At the ML-r2SCAN level, InGaAs2(001) with a TaC overlayer shows a specific interfacial energy of 1.28 J/m^2.

At the ML-r2SCAN level, TiAl2 on GaP(001) shows a specific interfacial energy of 0.72 J/m^2.

At the ML-r2SCAN level, InAlAs2(110) with a HfPt3 overlayer shows a specific interfacial energy of 0.98 J/m^2.

According to ML-r2SCAN, AlGaN2(0001) with a HfAl3 overlayer has a specific interfacial energy of 0.56 J/m^2.

According to ML-r2SCAN, Si(111) with a CaAl2 overlayer, with interfacial La has a specific interfacial energy of 0.13 J/m^2.

According to ML-r2SCAN, ScRu on GaSb(001) has a specific interfacial energy of -0.31 J/m^2.

According to ML-r2SCAN, InAlP2(001) with an Au overlayer has a specific interfacial energy of 0.41 J/m^2.

According to ML-r2SCAN, H-terminated diamond(100) with a ZrIr3 overlayer has a specific interfacial energy of 2.49 J/m^2.

According to ML-r2SCAN, ZnTe(001) with a NiSb overlayer has a specific interfacial energy of 0.89 J/m^2.

According to ML-r2SCAN, Ge(100) with a MoSi2 overlayer has a specific interfacial energy of 1.88 J/m^2.

At the ML-r2SCAN level, 4H-SiC(000-1) with a Mo3Ga overlayer shows a specific interfacial energy of 2.15 J/m^2.

At the ML-r2SCAN level, AuGa2 on AlGaN2(0001) shows a specific interfacial energy of 1.24 J/m^2.